Surrogate-model predictions for materials that may not exist (not simulated directly)

With ML-r2SCAN meta-GGA, we obtain for Au2Mg2YZn2 (R-3m, rhombohedral) a wavelength at the reflectance minimum of 463 nm. Calculations on CrRu3Tm2 (P4/mmm, tetragonal) with ML-r2SCAN meta-GGA yield a wavelength at the reflectance minimum of 419 nm. With ML-r2SCAN meta-GGA, we obtain for Zr2RhGa (P4/mmm) a wavelength at the reflectance minimum of 426 nm. Calculations on FeGa5O8 (F-43m, cubic) with ML-r2SCAN meta-GGA yield a wavelength at the reflectance minimum of 581 nm. With ML-r2SCAN meta-GGA, we obtain for Y3MgZn4 (C2/m) a wavelength at the reflectance minimum of 490 nm. With ML-r2SCAN meta-GGA, we obtain for BiHfNi2 (P4/mmm, tetragonal) a wavelength at the reflectance minimum of 485 nm. Calculations on PPt2Ti2Zn (P-62m, hexagonal) with ML-r2SCAN meta-GGA yield a wavelength at the reflectance minimum of 484 nm. With ML-r2SCAN+rVV10, we obtain for TaMo2Te6 (C2/m) a wavelength at the reflectance minimum of 573 nm.